According to ML-r2SCAN, BiFe2Y6 (space group Immm, no. 71) has a free-carrier plasma frequency of 1.45 eV. According to ML-r2SCAN, PtIrY2Sr3N3 (space group P4/nmm, no. 129) has a free-carrier plasma frequency of 3.03 eV. At the ML-r2SCAN level, Hf2V5Ni3 (space group P-3m1) shows a free-carrier plasma frequency of 2.01 eV. At the ML-r2SCAN level, Y9Mg6Ti3Ru5 (space group P3) shows a free-carrier plasma frequency of 1.85 eV. At the ML-r2SCAN level, V2Si3As (space group Cmcm, no. 63) shows a free-carrier plasma frequency of 2.58 eV. According to ML-r2SCAN, Pd3Ni2GaMg2 (space group Cmm2, no. 35) has a free-carrier plasma frequency of 4.65 eV. At the ML-r2SCAN level, NdPrSb (space group I4/mmm, no. 139) shows a free-carrier plasma frequency of 3.02 eV. According to ML-r2SCAN, SnRh4Y2Ge3 (space group P-4m2, no. 115) has a free-carrier plasma frequency of 4.01 eV.